Crystal  Space group  Theory  Result
Y2CaTe  Cmcm  ML-r²SCAN+rVV10  absorption of a small sphere in water (700 to 1350 nm) 7.90 μm²/μm³
CaRuF6  P-1  ML-DFT-r2SCAN  transverse sound speed 2.04 km/s
RbSeO2F  P21/m  ML-DFT-r2SCAN  r2SCAN gap without the coupling 3.85 eV
CaTi3Al5Zn2Ir3Pd  P1  ML-DFT-r2SCAN  resistivity times mean free path along worst axis 70 ×10⁻¹⁶ Ω m²
Sr2Fe2Cu  Immm  ML-DFT-r2SCAN  reflectance (550 nm) 49.8 %
SrAlIr4  F-43m  ML-DFT-r2SCAN  interband ε2 (1.5 eV) 48.2
Sc4RhZn2Al  R-3m  ML-DFT-r2SCAN  unscreened plasma energy of free electrons 3.42 eV
Y5Sc5As2P8  Fmmm  ML-DFT-r2SCAN  hydrostatic bulk modulus 91 GPa
Nb3In2Si7Ir14S27  Pc  ML-DFT-HSE06  predicted band gap with spin-orbit coupling 0.53 eV
Cs2CaCo6O3Br15  P-1  ML-r²SCAN+rVV10  distance to the next valence band 0.026 eV
K2Rb5AgGe2Sb4  R-3m  ML-r²SCAN+rVV10  electron mass (in the ab plane) 0.75 m_e
V6InGa6Cu2Ag3  Cm  ML-DFT-r2SCAN  reflectance (633 nm) 53.3 %